ML-DFT-PBEsol predicts that a (02-21)-oriented surface of Mo3Ge2N2 in P321 has a specific surface energy of 1.68 J m⁻².

ML-DFT (r2SCAN) predicts that a (111)-oriented surface of MgPdCuSi in F-43m has a specific surface energy of 0.97 J m⁻².